cubic AuZn(110) contact to monoclinic LaNbO4(110) | ML-r2SCAN+rVV10 with HSE06 band edges (remark: this method failed a lab check) | barrier height ΦBp 3.03 eV
cubic Au(100) contact to cubic SrO(100) | ML-r2SCAN+rVV10 with HSE06 band edges (remark: this method failed a lab check) | barrier height ΦBp 1.84 eV
tetragonal NbP(101) contact to cubic MgO(100), coincidence cell 2 | ML-r2SCAN+rVV10 with HSE06 band edges (remark: this method failed a lab check) | barrier height ΦBp 3.25 eV
cubic MgAu(111) contact to hexagonal CuScO2(10-10) | ML-r2SCAN+rVV10 with HSE06 band edges (remark: this method failed a lab check) | barrier height ΦBp 2.20 eV